# A fitted model's guesses

When tin in gold at 900 K is calculated with ML-r2SCAN meta-GGA, the segregation free energy at grain boundaries (ΔF_seg) is -0.3 eV.